Learned estimates of DFT results for real and hypothetical materials (not first-principles results).

* triclinic C2H18CaN2O12S2 [P-1, triclinic]: ML-r²SCAN + SOC SOC-corrected r2SCAN band gap 6.15 eV
* monoclinic KSi2Se4 [C2/m, monoclinic]: ML-r²SCAN + SOC SOC-corrected r2SCAN band gap 2.15 eV
* orthorhombic Ti2AgLa5O7S5 [Pnma, orthorhombic]: ML-r²SCAN + SOC SOC-corrected r2SCAN band gap 1.87 eV
* monoclinic TaCaCsS4 [P21/m, monoclinic]: ML-r²SCAN + SOC SOC-corrected r2SCAN band gap 2.86 eV
* cubic TiCu3KSe4 [P-43m, cubic]: ML-r²SCAN + SOC SOC-corrected r2SCAN band gap 1.56 eV
* orthorhombic Cs2AgBeTe5C5N5 [Pmn21, orthorhombic]: ML-r²SCAN + SOC SOC-corrected r2SCAN band gap 1.97 eV
* C17H18O3S [P213]: ML-r²SCAN + SOC SOC-corrected r2SCAN band gap 4.12 eV
* rhombohedral NbN2Br [R3, rhombohedral]: ML-r²SCAN + SOC SOC-corrected r2SCAN band gap 1.18 eV
* tetragonal Al3LaTeS5 [I-4m2, tetragonal]: ML-r²SCAN + SOC SOC-corrected r2SCAN band gap 2.08 eV
* trigonal Ag2TlLiTe2 [P-3m1, trigonal]: ML-r²SCAN + SOC SOC-corrected r2SCAN band gap 0.65 eV
* rhombohedral ScY3Na4Se8 [R-3m, rhombohedral]: ML-r²SCAN + SOC SOC-corrected r2SCAN band gap 1.90 eV
* K3NaSe2O8 [P-3m1]: ML-r²SCAN + SOC SOC-corrected r2SCAN band gap 4.71 eV
* monoclinic AlBiBaS4 [P21/m, monoclinic]: ML-r²SCAN + SOC SOC-corrected r2SCAN band gap 1.80 eV
* trigonal Rb2Ac2HfH12Ru [P3m1, trigonal]: ML-r²SCAN + SOC SOC-corrected r2SCAN band gap 1.59 eV
* trigonal AgAsTeO6 [P312, trigonal]: ML-r²SCAN + SOC SOC-corrected r2SCAN band gap 0.83 eV
* cubic Rb2Ge2Se5 [P-43m, cubic]: ML-r²SCAN + SOC SOC-corrected r2SCAN band gap 2.03 eV